Estimates, from a fitted model

Columns: ML-estimated forbidden gap [electron-volts]; ML-estimated static dielectric constant; ML-estimated thermal conductivity κ [W m⁻¹ K⁻¹]; ML-estimated Young's modulus [GPa]
Ba3Nb3(Zn3O7)2 is 3.36, 17.5, 1.88, 128
YMgZn3SiP5 is 1.43, 16.5, 2.44, 113
Na3Mo0.9W0.1O4Cl is 4.61, 5.9, 1.81, 44.3
LaO8PSe2 is 5.64, 10.1, 1.69, 74
Rb0.2Cs0.8IF2 (P21/c) is 3.03, 7.0, 0.53, 18.6
NaFe9(Cd2Se9)2 is 0.58, 13.9, 2.36, 34.7
CeFeO3 is 1.72, 28.3, 5.6, 194
Fe0.8Rh0.2TaO4 is 1.99, 31.3, 4.26, 222